Properties predicted by machine learning for possibly hypothetical materials (not calculations).

CuHgF5 [C2/m], Hg on Cu's site, in the growth that favours it most / ML-r2SCAN+rVV10 with HSE06 band edges (remark: further charges may be stable) / midgap formation energy 1.32 eV
Ca2 F10 Mg3 [C2/m], point defect Li_Mg, optimal growth conditions for forming the defect / ML-r2SCAN with HSE06 band edges (remark: further charges may be stable) / midgap formation energy -1.29 eV
Hf1 S3 Sn1 [Pnma], point defect Fe_Hf / an ML model of the study of a defect (r2SCAN, against HSE06's band edges, with one trapped carrier's self-interaction removed) (remark: further charges may be stable) / mid-gap defect formation energy in the most favourable chemical-potential limit 0.80 eV
Ba2 Ca1 O3 [C2/c], point defect Hᵢ / an ML model of the study of a defect (r2SCAN, against HSE06's band edges) (remark: further charges may be stable) / mid-gap defect formation energy in the most favourable chemical-potential limit 0.61 eV
Cu2B2SeS3 [C2], B vacancy, in the growth that favours it most / ML-r2SCAN with HSE06 band edges (remark: further charges may be stable) / midgap formation energy 1.19 eV
Ag1 Cu1 Si1 Te4 Zn1 [I-4], point defect Hᵢ / an ML model of the study of a defect (r2SCAN, against HSE06's band edges) (remark: further charges may be stable) / mid-gap defect formation energy in the most favourable chemical-potential limit 1.61 eV
BeS [P63mc], interstitial H, in the growth that favours it most / ML-r2SCAN with HSE06 band edges (remark: further charges may be stable) / midgap formation energy 2.72 eV
magnesium titanate (MgTiO₃) [R3c], point defect H_O, optimal growth conditions for forming the defect / ML-r2SCAN with HSE06 band edges (remark: further charges may be stable) / midgap formation energy 0.10 eV